Machine-learning estimates, not calculations

orthorhombic Pb2OClF (010)/rhombohedral CsGeI3 (11-20) by ML-estimated r2SCAN+rVV10 => interfacial work of separation 0.25 J m-2